README: all listed values are machine-learned estimates of what the stated method would give and should not be cited as calculations or measurements. Some random noise has been added.

For a system consisting of Ta on the Al sublattice next to F on the As sublattice in zinc-blende AlAs, the estimated HSE06 binding energy (separated minus paired, all defects neutral) is 0.7 eV.
The work of separation (relaxed separated slabs minus the joined interface, per unit area, with the impurity on its preferred side) for Cr(110) deposited over B at 10.9 atoms per nm² on N-ended antiperovskite-type Ti3AlN(001) (remark: this method has passed no lab check, and failed one on pairs that react), according to estimated r2SCAN+rVV10, is 4.2 J/m².
Next is the nearest-neighbour pair of a single Cd atom replacing Ga and one Mg atom in place of a host Ga atom in GaP (F-43m), where estimated HSE06 puts the pair dissociation energy (energy needed to split the neutral pair into isolated neutral defects) at 0.6 eV.
Note that the estimated r2SCAN+rVV10 work of separation (relaxed separated slabs minus the joined interface, per unit area, with the impurity on its preferred side) for TiN(001) deposited over a sheet density of 7.3e14 S atoms per cm² on NiSi2(110) (fluorite structure) (remark: this method has passed no lab check, and failed one on pairs that react) is about 1.7 J/m².
